Machine-learning estimates, not calculations

4H-carborundum (No. 186), complex formed by Si-site Sb and Si-site vanadium / surrogate hybrid DFT (HSE06) (remark: shallow levels aren't counted) / (0/+) donor level above the valence band 1.56 eV